Machine-learning estimates for real and hypothetical materials (not simulated directly)

ML-r2SCAN gives BaCu7 in Fm-3m, cubic a shear modulus μ of 21.9 GPa. ML-r2SCAN predicts that ZnCd2Te3 in Cc, monoclinic has a shear modulus μ of 16.9 GPa.